Output of a DFT surrogate for real and hypothetical materials (not first-principles results).

Q: What does ML-r²SCAN give for Cu2CdGeTe2Se2 in Fmm2?
A: The minimal lattice thermal conductivity (k_min) is 0.50 W m-1 K-1.

Task: estimate the ML-r²SCAN result for Ca2AuGa3 intermetallic in P63/mmc.
Answer: Poisson's ratio ν 0.22